# ML estimates for materials that may not exist

Formula; Space group; Functional; C44 [GPa]
Ni3MgO; #221; ML-r2SCAN meta-GGA; 64.7